Read every value below as a machine-learned estimate of what the stated method would give, not as a calculation or measurement. Some random noise has been added.

When a single Li interstitial at the interface of SiGe(110) with an overlayer of Tm (remark: an idealized interface) is treated with ML-estimated r²SCAN, the bulk-to-interface segregation energy is about -0.9 eV.
In the ML-estimated r²SCAN description of substitutional Se on the Si site at the interface between Sb (arsenic type) and Si(110) (remark: an idealized interface), the segregation energy is about -1.4 eV.
ML-estimated r²SCAN | interstitial Nb at the interface of Al₀.₆Hf₀.₄O₁.₇ on SiGe(100) (remark: an idealized interface; a learned potential made the glass) | energy of segregation (dopant at the optimal interface site minus dopant in the semiconductor) | about -0.1 eV
In ML-estimated r²SCAN, the segregation energy per dopant atom associated with an interstitial W atom at the interface that Si(111) forms with Sn (remark: an idealized interface) is -1.08 eV.
Property: interface segregation energy; system: Mn at an interstitial site at the ScSi (CrB type)/SiGe(100) interface (remark: an idealized interface); ML-estimated r²SCAN value: -2.8 eV.
The short answer is that the ML-estimated r²SCAN interface segregation energy for a single Mn interstitial sitting between the ScPd₃ (relaxed from COD 1523568) film and the Si(100) surface (remark: an idealized interface) is about -1.29 eV.
Applied to the In-on-Si substitution at the Cr₃Si/Si(100) interface (remark: an idealized interface), ML-estimated r²SCAN gives the segregation energy (best interface site versus semiconductor bulk, negative values favour pile-up) as -1.0 eV.
According to ML-estimated r²SCAN, the dopant segregation energy (best interface site relative to the semiconductor interior, negative if the interface is preferred) for the H_i defect at an interface site in the CoSi₂ (fluorite type)/Ge(110) stack (remark: an idealized interface) equals -1.2 eV.
